Estimates, from a fitted model

ML-estimated band-gap energy [eV]:
BaIn2O6Zn2 2.9
Zn0.91Li0.09O 3.3
Cu0.9Ag0.1Cl [F-43m] 3.2
K2Mo3Se3O16 3.1
Te2Os0.85Co0.15 0.20
F3O6Pr3W 3.7
Ge2O6Pr6Se7 1.9
BaEuInO4 3.3
Zn0.56Cd2.44P2 0.8
Ce2HN2 1.4
Sn0.95Ge0.05Se 0.8
ClCu6PSe5 1.7
CsO2P 5.2
AgAlHg2Se4 1.0
Be0.2Zn0.8Se 3.1
CaMo2O14Se3Sr 3.3